Machine-learning estimates, not calculations

Formula  Functional  Remark  Work of separation [J/m2]
Im-3m W(110) on I4/mcm SrS2(112)  ML-predicted r2SCAN+rVV10  this method failed a lab check: work of separation  2.92
TiSe2(0001) [P-3m1] covered by CaTi2O4(021) [Cmcm]  ML-predicted r2SCAN+rVV10  -  1.93
Cu2CdSiTe4(110) [I-42m] covered by MgO(100) [Fm-3m]  ML-predicted r2SCAN+rVV10  -  0.41
CuInSe2(110) [I-42d] covered by Ru5Si3(110) [Pbam]  ML-predicted r2SCAN+rVV10  this method failed a lab check: work of separation  2.23
Mg3NF3(100) [Pm-3m] covered by ErMg(100) [Pm-3m]  ML-predicted r2SCAN+rVV10  this method failed a lab check: work of separation  1.33
ZrRu(100) [Pm-3m] covered by NdMg2(111) [Fd-3m]  ML-predicted r2SCAN+rVV10  -  3.62
SiSe2(010) [Ibam] covered by KrF2(112) [I4/mmm]  ML-predicted r2SCAN+rVV10  -  0.23
SnO2(110) [P42/mnm] covered by RuSi(100) [P213]  ML-predicted r2SCAN+rVV10  -  1.74